Estimated by a model fitted to DFT

{"formula": "cubic FeNi3(100) grown on cubic beryllium selenide (110)", "xc": "surrogate r2SCAN+rVV10", "remark": "this method failed a lab check: work of separation", "work of separation [J/m²]": 1.78}
{"formula": "P6/mmm FeSn(0001) on P63/mmc Hf3Al3C5(0001)", "xc": "surrogate r2SCAN+rVV10", "work of separation [J/m²]": 2.52}
{"formula": "cubic gold(111) grown on cubic yttrium dodecaboride (100)", "xc": "surrogate r2SCAN+rVV10", "work of separation [J/m²]": 2.04}
{"formula": "tetragonal CaZnF4(112) grown on rhombohedral Bi2GeTe4(0001)", "xc": "surrogate r2SCAN+rVV10", "work of separation [J/m²]": 0.26}
{"formula": "Pm-3m Fe4N(100) on Im-3m Mo(100)", "xc": "surrogate r2SCAN+rVV10", "work of separation [J/m²]": 5.37}
{"formula": "tetragonal zirconium dihydride (112) grown on cubic platinum(100)", "xc": "surrogate r2SCAN+rVV10", "work of separation [J/m²]": 4.15}
{"formula": "cubic LuIr2(111) grown on hexagonal vanadium aluminum carbide (0001)", "xc": "surrogate r2SCAN+rVV10", "work of separation [J/m²]": 5.38}
{"formula": "R-3m RbYS2(10-11) on Pna21 ZnSiN2(100)", "xc": "surrogate r2SCAN+rVV10", "work of separation [J/m²]": 0.58}
{"formula": "R-3m KErTe2(0001) on P-3m1 AgScSe2(10-10)", "xc": "surrogate r2SCAN+rVV10", "work of separation [J/m²]": 0.3}
{"formula": "cubic hafnium oxide (110) grown on hexagonal molybdenum ditelluride (0001)", "xc": "surrogate r2SCAN+rVV10", "work of separation [J/m²]": 0.46}
{"formula": "P-62m Pd2Ge(11-21) on R-3m TlSbTe2(11-20)", "xc": "surrogate r2SCAN+rVV10", "remark": "this method failed a lab check: work of separation", "work of separation [J/m²]": 1.01}
{"formula": "cubic scandium monoselenide (100) grown on orthorhombic InSbS3(001)", "xc": "surrogate r2SCAN+rVV10", "remark": "this method failed a lab check: work of separation", "work of separation [J/m²]": 0.7}
{"formula": "hexagonal yttrium disilicide (10-11) grown on orthorhombic hafnium pentatelluride (021)", "xc": "surrogate r2SCAN+rVV10", "work of separation [J/m²]": 0.8}
{"formula": "P21/m Ir4Si5(001) on Fd-3m LiGa(100)", "xc": "surrogate r2SCAN+rVV10", "work of separation [J/m²]": 2.34}
{"formula": "orthorhombic Ru2Si(001) grown on hexagonal gadolinium indate (11-20)", "xc": "surrogate r2SCAN+rVV10", "remark": "this method failed a lab check: work of separation", "work of separation [J/m²]": 1.83}
{"formula": "P-6m2 LiPd(0001) on Fd-3m CoCr2O4(100)", "xc": "surrogate r2SCAN+rVV10", "remark": "this method failed a lab check: work of separation", "work of separation [J/m²]": 3.13}
{"formula": "orthorhombic titanium digermanide (111) grown on cubic YAg(100)", "xc": "surrogate r2SCAN+rVV10", "work of separation [J/m²]": 2.96}
{"formula": "cubic platinum(100) grown on orthorhombic Ba2PdF6(100)", "xc": "surrogate r2SCAN+rVV10", "remark": "this method failed a lab check: work of separation", "work of separation [J/m²]": 0.8}
{"formula": "cerium(001) in contact with antifluorite-type sodium oxide (110)", "xc": "surrogate r2SCAN+rVV10", "remark": "this method failed a lab check: a work of adhesion's change between two substrates", "work of separation [J/m²]": 1.55}
{"formula": "hexagonal cobalt(10-11) grown on orthorhombic Ge2ON2(100)", "xc": "surrogate r2SCAN+rVV10", "remark": "this method failed a lab check: work of separation", "work of separation [J/m²]": 2.49}
{"formula": "trigonal cadmium metaarsenate (10-12) grown on cubic sodium fluoride (100)", "xc": "surrogate r2SCAN+rVV10", "work of separation [J/m²]": 0.57}
{"formula": "cubic LaPb3(110) grown on cubic Ta3Al2C(100)", "xc": "surrogate r2SCAN+rVV10", "work of separation [J/m²]": 2.34}
{"formula": "Fm-3m YB12(110) on P63/mcm Hf5Si3(10-10)", "xc": "surrogate r2SCAN+rVV10", "work of separation [J/m²]": 4.88}
{"formula": "cubic strontium zirconate (110) grown on cubic zinc selenide (110)", "xc": "surrogate r2SCAN+rVV10", "work of separation [J/m²]": 1.15}